Machine-learning estimates, not calculations

α-Ge, complex of Sn replacing a Ge atom and a C interstitial by estimated HSE06 (remark: shallow levels aren't counted) -> +1/0 level relative to the VBM 0.17 eV
WSe2, S_int carrying total charge -2, bulk 2H by ML-predicted r2SCAN -> activation energy for migration 1.43 eV
θ-Al2O3, complex of a Cu atom occupying an Al site and substitutional F on the O sublattice by ML-predicted HSE06 (remark: shallow levels aren't counted) -> distance of the +1/0 level below the conduction band 5.73 eV
diamond, Pd(i) in charge state +2 by ML-predicted HSE06 -> activation energy for migration 3.46 eV